Surrogate-model predictions

According to ML-predicted HSE06, interstitial Cu next to interstitial N in 4H-SiC (P63mc) (remark: shallow levels aren't counted) has a location of ε(+1/0) above the valence band edge of 1.13 eV.

At the surrogate HSE06 level, La on Zr's site next to P on Zr's site in monoclinic ZrO2 (remark: shallow levels aren't counted) shows a thermodynamic +3/+2 level above the valence band of 0.17 eV.

At the ML-estimated HSE06 level, the Ge_Ga-Hf_Ga pair in wurtzite GaN (P63mc) (remark: shallow levels aren't counted) shows a ε(+2/0) referenced to the valence band edge of 3.19 eV.

At the estimated HSE06 level, the Sc_Si-C_i pair in α-quartz SiO2 (P3221) (remark: shallow levels aren't counted) shows an energy of the 0/-1 transition above the valence band top of 4.5 eV.